Estimates for ideal, clean interfaces

Au (001) coating on zircon-type ScPO4 (100)
functional: estimated r2SCAN+rVV10
remark: this method failed a lab check: a work of adhesion's change between two substrates
work of separation: 0.53 J/m^2

NbGa3 (101) grown on TiTe2 (0001)
functional: estimated r2SCAN+rVV10
work of separation: 0.98 J/m^2

Er (10-10) grown on Zr3AlN (001)
functional: estimated r2SCAN+rVV10
work of separation: 2.71 J/m^2

RuB2 (110) grown on ErMg (100)
functional: estimated r2SCAN+rVV10
work of separation: 3.6 J/m^2

ZrRu (100) grown on VN (100)
functional: estimated r2SCAN+rVV10
work of separation: 3.46 J/m^2

Cu (111) coating on spinel-type ZnAl2O4 (001)
functional: estimated r2SCAN+rVV10
remark: this method failed a lab check: a work of adhesion's change between two substrates
work of separation: 0.93 J/m^2

tetragonal ZrO2 (101) grown on BaMg2P2 (0001)
functional: estimated r2SCAN+rVV10
work of separation: 1.19 J/m^2

R-3 CaPdF6(11-20) on Pnma Mg2SiO4(100)
functional: estimated r2SCAN+rVV10
work of separation: 0.92 J/m^2

ThOS (001) grown on Rb2S (111)
functional: estimated r2SCAN+rVV10
work of separation: 0.23 J/m^2

HfMo2 (100) grown on Mo (111)
functional: estimated r2SCAN+rVV10
work of separation: 5.43 J/m^2

Co2MnGe (110) grown on cubic HfO2 (110)
functional: estimated r2SCAN+rVV10
remark: this method failed a lab check: work of separation
work of separation: 1.73 J/m^2

P-6m2 LiPd(10-11) on Pm-3m LuPd(111)
functional: estimated r2SCAN+rVV10
work of separation: 2.5 J/m^2

Nb2Se3 (10-1) grown on HfB12 (100)
functional: estimated r2SCAN+rVV10
work of separation: 1.03 J/m^2

Sc (0001) coating on C49-type HfSi2 (101)
functional: estimated r2SCAN+rVV10
remark: this method has passed no lab check, and failed one on pairs that react
work of separation: 3.18 J/m^2

CdF2 (110) grown on PbSe (110)
functional: estimated r2SCAN+rVV10
work of separation: 0.69 J/m^2

RuAl (110) grown on YAg (110)
functional: estimated r2SCAN+rVV10
work of separation: 3.28 J/m^2